{"formula": "Sn2YLa3Te2", "sg": "No. 13", "xc": "ML-r2SCAN+rVV10", "reflectance at a wavelength of 650 nm [%]": 36.3}
{"formula": "Ca4CMo", "sg": "No. 74", "xc": "ML-DFT (r2SCAN)", "reflectance at a wavelength of 450 nm [%]": 43.4}